Machine-learning estimates, not calculations

## Os (10$\bar{1}$1) grown on CrO$_{2}$ (100)
ML-predicted r2SCAN+rVV10 results
work of separation: 2.41 J/m²

## I4/mmm WSi2(001) on P63/mmc AuSn(10-10)
ML-predicted r2SCAN+rVV10 results
work of separation: 1.86 J/m²

## CaAg (001) grown on Pt$_{2}$Si (112)
ML-predicted r2SCAN+rVV10 results
work of separation: 2.84 J/m²

## hexagonal NbN (10$\bar{1}$0) grown on Ga (100)
ML-predicted r2SCAN+rVV10 results
work of separation: 1.18 J/m²

## Cmcm ZrSi2(010) on Fm-3m Au(100)
ML-predicted r2SCAN+rVV10 results
work of separation: 2.95 J/m²

## Cmcm Hf3AlN(001) on F-43m GaAs(110)
ML-predicted r2SCAN+rVV10 results
remark: this method failed a lab check: work of separation
work of separation: 2.08 J/m²

## Ni$_{3}$Sn$_{4}$ (20$\bar{1}$) grown on LuIr$_{2}$ (100)
ML-predicted r2SCAN+rVV10 results
work of separation: 3.15 J/m²

## Li (100) grown on BaSiF$_{6}$ (11$\bar{2}$0)
ML-predicted r2SCAN+rVV10 results
remark: this method failed a lab check: work of separation
work of separation: 0.69 J/m²